Machine-learning estimates for real and hypothetical materials (not simulated directly):

- amorphous Zn53Zr41W6 oxide: ML-r2SCAN meta-GGA (remark: a learned potential made the glass) static dielectric constant 19.2
- amorphous Hf39Ti34Al27 oxide: ML-r2SCAN meta-GGA (remark: a learned potential made the glass) static dielectric constant 18.7
- non-crystalline Al–Si–P–Se (21 at.% Al, 6 at.% Si, 11 at.% P and 62 at.% Se): ML-r2SCAN meta-GGA (remark: a learned potential made the glass) static dielectric constant 8.5
- non-crystalline Ge–As–Te (27 at.% Ge, 7 at.% As and 66 at.% Te): ML-r2SCAN meta-GGA (remark: a learned potential made the glass) static dielectric constant 26.1
- non-crystalline Sn0.49Zr0.26Ge0.19Al0.06Ox: ML-r2SCAN meta-GGA (remark: a learned potential made the glass) static dielectric constant 14.7
- amorphous Sn69Ga13B11Hf7 oxide: ML-r2SCAN meta-GGA (remark: a learned potential made the glass) static dielectric constant 13.8
- amorphous In63Ge22Zn15 oxide: ML-r2SCAN meta-GGA (remark: a learned potential made the glass) static dielectric constant 14.2
- amorphous Y67Hf33 oxide: ML-r2SCAN meta-GGA (remark: a learned potential made the glass) static dielectric constant 19.0
- non-crystalline Ti0.69La0.19Sc0.12Ox: ML-r2SCAN meta-GGA (remark: a learned potential made the glass) static dielectric constant 28.0
- non-crystalline Ga0.4Zn0.33Hf0.17Sn0.1Ox: ML-r2SCAN meta-GGA (remark: a learned potential made the glass) static dielectric constant 13.9
- non-crystalline Ga–Si–H (33 at.% Ga, 50 at.% Si and 17 at.% H, density 2.221 g/cm³): ML-r2SCAN meta-GGA (remark: a learned potential made the glass) static dielectric constant 16.5
- amorphous Hf58Ta34Ti8 oxide: ML-r2SCAN meta-GGA (remark: a learned potential made the glass) static dielectric constant 19.3
- non-crystalline Si0.897N0.103:H (61 at.% H, density 2.211 g/cm³): ML-r2SCAN meta-GGA (remark: a learned potential made the glass) static dielectric constant 9.5
- non-crystalline Si-K-O-N (cation ratio Si:K = 69:31, N/(N+O) = 0.55): ML-r2SCAN meta-GGA (remark: a learned potential made the glass) static dielectric constant 7.7
- amorphous In59Ti41 oxide: ML-r2SCAN meta-GGA (remark: a learned potential made the glass) static dielectric constant 21.0
- amorphous Mo41Fe24Si23Y12 oxide: ML-r2SCAN meta-GGA (remark: a learned potential made the glass) static dielectric constant 10.8
- amorphous Al61Mo24Ge15 oxide: ML-r2SCAN meta-GGA (remark: a learned potential made the glass) static dielectric constant 9.6
- non-crystalline Hf0.48Si0.37La0.15Ox: ML-r2SCAN meta-GGA (remark: a learned potential made the glass) static dielectric constant 13.0
- amorphous Ge48Sb7Se28Te17: ML-r2SCAN meta-GGA (remark: a learned potential made the glass) static dielectric constant 26.2
- non-crystalline Si-Al-Hf-B-O-N (cation ratio Si:Al:Hf:B = 68:14:13:5, N/(N+O) = 0.61): ML-r2SCAN meta-GGA (remark: a learned potential made the glass) static dielectric constant 8.9
- non-crystalline B–C–N (75 at.% B, 6 at.% C and 19 at.% N, density 1.978 g/cm³): ML-r2SCAN meta-GGA (remark: a learned potential made the glass) static dielectric constant 10.6
- non-crystalline Si–As–Se (47 at.% Si, 34 at.% As and 19 at.% Se): ML-r2SCAN meta-GGA (remark: a learned potential made the glass) static dielectric constant 11.0
- non-crystalline La0.35Al0.33Zr0.32Ox: ML-r2SCAN meta-GGA (remark: a learned potential made the glass) static dielectric constant 19.5
- amorphous Al50As15In3Se32: ML-r2SCAN meta-GGA (remark: a learned potential made the glass) static dielectric constant 11.6